* Ag2MnSnSe2S2 [C2], at a temperature of 300 K: ML-r²SCAN isotopically pure lattice thermal conductivity 0.55 W/(m K)
* YPb3/AlN(000-1): ML-r2SCAN with HSE06 band edges (remark: this method failed a lab check) electron barrier 2.40 eV
* Sc2NiAs2 (10-14) surface [P63/mmc]: ML-r²SCAN work function 3.92 eV
* Fm-3m BaF2(111)/Pnma SnSe(100): ML-r2SCAN+rVV10 (remark: this method failed a lab check) work of separation 0.30 J/m²
* KTi2Cl7 [P2/c]: ML-HSE06 predicted band gap 2.73 eV
* Fm-3m Pd(111)/Pca21 HfO2(100), coincidence cell 2: ML-r2SCAN+rVV10 (remark: this method failed a lab check) work of separation 1.43 J/m²
* Ba3LaGd2Au4 [P4/mmm]: ML-r²SCAN plasma frequency 2.87 eV
* a-Te0.5Ge0.32Se0.18: ML-r2SCAN+D3 (remark: a learned potential made the glass) formation energy 0.00 eV/atom
* CaGeIrO6 [Pmmm]: ML-r²SCAN shear modulus 68 GPa
* NaYTe2 [R-3m]: ML-r2SCAN+rVV10 (remark: without LO-TO splitting) highest zone-center phonon frequency 185 cm-1
* a-Ga0.77Si0.23O1.61: ML-r2SCAN+rVV10 (remark: a learned potential made the glass) density 4.39 g/cm³
* MoO3 [P4/ncc]: ML-r2SCAN+U electronic permittivity 5.44
* Al0.96C0.04 metallic glass (density 2.435 g/cm³): ML-r2SCAN+rVV10 (remark: a learned potential made the glass) Young's modulus 108 GPa
* a-Mg0.69Al0.18Si0.13O1.22: ML-r²SCAN (remark: a learned potential made the glass) formation energy -2.90 eV/atom
* Sm21Lu3In8O48 [Pmmn]: ML-r²SCAN (remark: without LO-TO splitting) highest zone-center phonon frequency 660 cm-1
* LiAu3Al5 [Imm2]: ML-r²SCAN predicted band gap 0.00 eV